Estimated by a model fitted to DFT

Task: estimate the ML-predicted r2SCAN+rVV10 result for SrMg2Sb2(0001) covered by hexagonal CdS(0001)B.
Answer: work of separation (WoS) 1.04 J/m^2

Task: estimate the ML-predicted r2SCAN+rVV10 result for Fm-3m Pt(111) on Fm-3m AgCl(100) (remark: this method failed a lab check: work of separation).
Answer: work of separation (WoS) 1.34 J/m^2

Task: estimate the ML-predicted r2SCAN+rVV10 result for Ar(100) covered by Pt(111) (remark: this method failed a lab check: work of separation).
Answer: work of separation (WoS) 0.23 J/m^2

Task: estimate the ML-predicted r2SCAN+rVV10 result for Pa-3 CuS2(100) on C2/c Ba2ZnO3(001) (remark: this method failed a lab check: work of separation).
Answer: work of separation (WoS) 0.58 J/m^2

Q: What does ML-predicted r2SCAN+rVV10 give for Pm-3m CuAu3(110) on Pm-3m Mg3NF3(100) (remark: this method failed a lab check: work of separation)?
A: The work of separation (WoS) is 1.28 J/m^2.

Q: What does ML-predicted r2SCAN+rVV10 give for Pm-3m YAg(100) on I4/mcm W5Si3(110)?
A: The work of separation (WoS) is 3.37 J/m^2.

Q: What does ML-predicted r2SCAN+rVV10 give for P4/nmm TaMoN(001) on Pa-3 ZnSe2(110) (remark: this method failed a lab check: work of separation)?
A: The work of separation (WoS) is 1.41 J/m^2.

Q: What does ML-predicted r2SCAN+rVV10 give for TlBiS2(01-12) covered by SrHg(100) (remark: this method failed a lab check: work of separation)?
A: The work of separation (WoS) is 1.81 J/m^2.

Task: estimate the ML-predicted r2SCAN+rVV10 result for MgSiAs2(001) covered by FeNi3(111) (remark: this method failed a lab check: work of separation).
Answer: work of separation (WoS) 2.58 J/m^2

Task: estimate the ML-predicted r2SCAN+rVV10 result for Ta(100) covered by NiSi(001).
Answer: work of separation (WoS) 4.72 J/m^2

Q: What does ML-predicted r2SCAN+rVV10 give for NbGe2(0001) covered by InTe(111)?
A: The work of separation (WoS) is 1.49 J/m^2.

Q: What does ML-predicted r2SCAN+rVV10 give for Pm-3m ScRh3(111) on P-3m1 SrMg2Bi2(10-11) (remark: this method failed a lab check: work of separation)?
A: The work of separation (WoS) is 1.77 J/m^2.

Task: estimate the ML-predicted r2SCAN+rVV10 result for CrO2(100) covered by Nb(110).
Answer: work of separation (WoS) 3.7 J/m^2

Q: What does ML-predicted r2SCAN+rVV10 give for MoN(10-10) covered by TbAs(100)?
A: The work of separation (WoS) is 2.14 J/m^2.

Task: estimate the ML-predicted r2SCAN+rVV10 result for Fd-3m LaRh2(110) on P4/mmm FeNi(100).
Answer: work of separation (WoS) 3.57 J/m^2

Task: estimate the ML-predicted r2SCAN+rVV10 result for Cu2CdSnS4(001) covered by Sr2Si(001).
Answer: work of separation (WoS) 1.41 J/m^2

Q: What does ML-predicted r2SCAN+rVV10 give for BaI2(101) covered by Sr3SnO(110) (remark: this method failed a lab check: work of separation)?
A: The work of separation (WoS) is 0.71 J/m^2.

Q: What does ML-predicted r2SCAN+rVV10 give for c-BN(110) covered by BiO2(100)?
A: The work of separation (WoS) is 0.33 J/m^2.

Q: What does ML-predicted r2SCAN+rVV10 give for the Y(0001)–Hf-terminated SrHfO3(010) interface (remark: this method failed a lab check: a work of adhesion's change between two substrates)?
A: The interfacial cleavage energy is 1.96 J/m^2.

Task: estimate the ML-predicted r2SCAN+rVV10 result for In(001) covered by ErSb(100).
Answer: work of separation (WoS) 0.9 J/m^2

Q: What does ML-predicted r2SCAN+rVV10 give for AlGa3N4(010) [wurtzite (11-20)] covered by CaPdF6(01-12)?
A: The work of separation (WoS) is 1.45 J/m^2.

Task: estimate the ML-predicted r2SCAN+rVV10 result for Ti2AlC(0001) covered by AcH2(111).
Answer: work of separation (WoS) 2.2 J/m^2

Q: What does ML-predicted r2SCAN+rVV10 give for ZrC(100) covered by NbSi2(10-10)?
A: The work of separation (WoS) is 2.6 J/m^2.

Q: What does ML-predicted r2SCAN+rVV10 give for La2O2Se(0001) covered by ScTe(10-10) (remark: this method failed a lab check: work of separation)?
A: The work of separation (WoS) is 0.71 J/m^2.